Surrogate-model predictions

1. diamond cubic Si in Fd-3m, complex of Te replacing a Si atom and a Li atom at an interstitial site: ML-estimated HSE06 binding energy (positive if they attract) (Fermi level at the conduction band's bottom) 0.43 eV
2. wurtzite ZnO, nearest-neighbor pair of a Cl_i interstitial and Sn substituting for Zn: estimated HSE06 binding energy (positive if they attract) (Sn_Zn(+2) + Cl_i(+1) → Sn_Zn–Cl_i(+3)) -1.05 eV
3. 4H-SiC in P63mc, complex of S substituting for Si and As substituting for Si at nearest-neighbour separation: surrogate HSE06 binding energy at E_F = mid-gap -0.66 eV
4. ZrSiO4, interstitially diffusing S [-2], zircon-type: ML-estimated r2SCAN rate-limiting migration barrier 0.35 eV
5. quartz-type GeO2, C on O's site next to Mg on Ge's site: ML-predicted HSE06 pair binding energy for a Fermi level at the host's own trapped hole's level 5.21 eV
6. wurtzite AlN in P63mc, substitutional Cl on the N sublattice paired with a Ni_Al substitution: ML-predicted HSE06 pair binding energy for a Fermi level at the valence band's top 0.24 eV
7. polar orthorhombic HfO2, vacancy-mediated B_Hf (V_Hf partner) with charge -5: estimated HSE06 kinetic barrier to long-range diffusion 2.25 eV
8. crystalline InGaZnO4, with Ga and Zn ordered in rows, single Si atom replacing In and substitutional Na on the Ga site side by side: ML-HSE06 (remark: shallow levels aren't counted) CBM-referenced depth of ε(0/-1) 2.04 eV
9. bulk 2H-MoS2, C_i-H_i complex: ML-HSE06 charge-neutral pair binding energy 2.17 eV
10. fluorite-type NiSi2, vacancy-assisted Mn on Si sites (with V_Si): ML-r2SCAN rate-limiting migration barrier 1.8 eV
11. β-Si3N4, B_Si substitution next to substitutional C on the Si sublattice: estimated HSE06 (remark: shallow levels aren't counted) transition level below conduction band (-2/-3) 1.13 eV
12. alpha-Al2O3 in R-3c, F_O-P_Al complex: ML-estimated HSE06 binding energy when E_F lies at mid-gap -0.78 eV